At the ML-r²SCAN+rVV10 with HSE06 band edges level, TiSi (110) (Pnma) on BaZrO3 (100) (Pm-3m), coincidence cell 3 (remark: this method failed a lab check) shows an n-type Schottky barrier height of 1.07 eV.
According to ML-r²SCAN+rVV10 with HSE06 band edges, SrHg (110) (Pm-3m) on Ta2O5 (110) (C2/c) (remark: this method failed a lab check) has an n-type Schottky barrier height of 0.48 eV.
According to ML-r²SCAN+rVV10 with HSE06 band edges, P63/mmc Tm(0001) on P2/c InNbO4(010) (remark: this method failed a lab check; 4f levels left out) has an n-type Schottky barrier height of 0.64 eV.
At the ML-r²SCAN+rVV10 with HSE06 band edges level, W (110) (Im-3m) on Bi4Si3O12 (110) (I-43d) (remark: this method failed a lab check) shows an n-type Schottky barrier height of 2.14 eV.
At the ML-r²SCAN+rVV10 with HSE06 band edges level, Fm-3m Au(111) on I4/mmm PbF4(001) (remark: this method failed a lab check) shows an n-type Schottky barrier height of 0.04 eV.
At the ML-r²SCAN+rVV10 with HSE06 band edges level, MoC (11-20) (P-6m2) on GaP (111)B (F-43m) (remark: this method failed a lab check) shows an n-type Schottky barrier height of 1.32 eV.
According to ML-r²SCAN+rVV10 with HSE06 band edges, C2/m NbAs2(001) on P63/mmc InSe(0001) (remark: this method failed a lab check) has an n-type Schottky barrier height of 0.08 eV.
According to ML-r²SCAN+rVV10 with HSE06 band edges, Ni2In3 (10-10) (P-3m1) on ZnS (110) (F-43m) (remark: this method failed a lab check) has an n-type Schottky barrier height of 1.56 eV.
At the ML-r²SCAN+rVV10 with HSE06 band edges level, NiTe2 (0001) (P-3m1) on Ta3I7 (110) (Cmce) (remark: this method failed a lab check) shows an n-type Schottky barrier height of 0.53 eV.
At the ML-r²SCAN+rVV10 with HSE06 band edges level, Co (0001) (P63/mmc) on SrSi6N8 (010) (Imm2) (remark: this method failed a lab check) shows an n-type Schottky barrier height of 2.43 eV.
At the ML-r²SCAN+rVV10 with HSE06 band edges level, V2B3 (111) (Cmcm) on BAsO4 (100) (I-4), coincidence cell 2 (remark: this method failed a lab check) shows an n-type Schottky barrier height of 1.73 eV.
According to ML-r²SCAN+rVV10 with HSE06 band edges, Ti2GaN (0001) (P63/mmc) on Te4O9 (0001) (R-3) (remark: this method failed a lab check) has an n-type Schottky barrier height of 0.51 eV.
According to ML-r²SCAN+rVV10 with HSE06 band edges, P21/m Pt6Si5(001) on Pnma Bi2S3(100) (remark: this method failed a lab check) has an n-type Schottky barrier height of -0.04 eV.
According to ML-r²SCAN+rVV10 with HSE06 band edges, TaB2 (0001) (P6/mmm) on CuBSe2 (110) (I-42d) (remark: this method failed a lab check) has an n-type Schottky barrier height of 1.31 eV.
At the ML-r²SCAN+rVV10 with HSE06 band edges level, Ag2F (01-11) (P-3m1) on Sr3GeO (010) (Pnma) (remark: this method failed a lab check) shows an n-type Schottky barrier height of 0.99 eV.
At the ML-r²SCAN+rVV10 with HSE06 band edges level, I41/amd Sn(110) on R-3c FeBO3(0001) (remark: this method failed a lab check) shows an n-type Schottky barrier height of 1.01 eV.